Estimates, from a fitted model

For each compound: ML-estimated band gap energy [electron-volts]; ML-estimated formation enthalpy [eV/at.]; ML-estimated thermal conductivity κ [W m⁻¹ K⁻¹]
Fe2.76Co0.24P2O8: 2.95, -2.1, 3.0
CeBN2Cl: 3.01, -1.8, 4.8
EuS0.96Se0.04: 1.74, -2.5, 3.0
AlGaS3: 3.40, -1.2, 2.1
Zn4.5Sr1.5CoC2N7: 2.63, -0.44, 1.9
CdCl0.15F1.85: 6.18, -2.4, 2.2
Cs2AgBi0.24Sb0.76Br6 (#225): 2.13, -1.2, 0.36
TaRhS3: 0.68, -0.9, 6.1